strontium thorate (SrThO3) (Imma, no. 74)
functional: ML-r2SCAN
remark: without LO-TO splitting
highest zone-center phonon frequency: 639 cm-1

Nb(110) on CaCO3(10−14) (calcite structure)
functional: ML-r2SCAN+rVV10
remark: this method failed a lab check
work of separation: 0.89 J/m²

Cd2ZnTe3 (Cc), Pd on Cd's site, in the growth that favours it most
functional: ML-r2SCAN+rVV10 with HSE06 band edges
remark: further charges may be stable
formation energy with Fermi level in mid gap: 1.17 eV

RuAl/InGaP2(001) stack
functional: ML-r2SCAN
interface energy: 0.65 J/m²

monocalcium aluminate (CaAl2O4) (Fd-3m, no. 227)
functional: ML-HSE06
predicted band gap: 6.00 eV

CuPd(110) in contact with CaO(001)
functional: ML-r2SCAN+rVV10
remark: this method failed a lab check
work of separation: 1.11 J/m²

amorphous Ga65Hf18Ge17 oxide
functional: ML-r2SCAN+rVV10
remark: a learned potential made the glass
density: 5.92 g/cm³

PtIn3 (P42/mnm, no. 136)
functional: ML-r2SCAN
phonon-limited resistivity at 300 K: 36.3 μΩ cm

Ba2Se8Ir5Cu3 (I4/mmm, no. 139)
functional: ML-PBEsol
bulk modulus: 97 GPa

Si3Ge2Pd5S15 (I4/mmm)
functional: ML-HSE06 with spin-orbit coupling
predicted band gap: 2.20 eV

a-SiO2/a-HfO2 interface with Tm–B oxide interlayer (cation ratio 75:25)
functional: ML-r2SCAN
remark: a learned potential made the glass; this method failed a lab check; the HfO2 is largely crystalline
threshold shift: -0.212 V

ScNb3(PO4)6 (R3, no. 146)
functional: ML-r2SCAN
mean electron effective mass: 7.5 m_e

EuPd3O4 (Pm-3n)
functional: ML-r2SCAN
predicted band gap: 0.00 eV

(311)-oriented Li2CuF4 surface (Fd-3m, no. 227)
functional: ML-r2SCAN
surface energy: 0.55 J/m2

Hf3Mo on HfSiO4, interfacial oxygen 2 nm⁻²
functional: ML-r2SCAN
remark: a learned potential made the glass; this method failed a lab check
effective work function: 3.93 eV

HfZrTa2Fe2Ge4 (I4mm, no. 107)
functional: ML-r2SCAN
formation energy: -0.44 eV/atom